Compound	Symmetry	Case	Functional	Remark	Result
BaMo4O8(PO4)2	I-42m	chlorine incorporated on the oxygen sublattice	ML-HSE06	further charges may be stable	charge-state transition level (+/0) referenced to the VBM 1.1 eV
Hf8B4Br5	R-3m	-	ML-r²SCAN, quasi-harmonic to first order	-	mean linear thermal expansion coefficient at 300 K from r2SCAN 10 ppm/K
ScTi2SiTa	Pmna	-	ML-r²SCAN	-	ħω_p 2.4 eV
film of ScCo on InP(100)	-	-	ML-r²SCAN	-	specific interfacial energy -0.6 J m⁻²
YCrWN4	Pca2_1	-	ML-r²SCAN	-	predicted E_gap 0.5 eV
Gd2H2Br3Cl	P4_332	-	ML-r²SCAN+rVV10	-	average electron effective mass 28 mₑ
1L-BiOBr in contact with PtTe2	-	-	ML-r²SCAN+rVV10 with HSE06 band edges	this method failed a lab check	electron Schottky barrier -0.3 eV
FrCsSn4Cl10	P42/mmc	-	ML-r²SCAN+rVV10	-	hole effective mass mh* 0.5 mₑ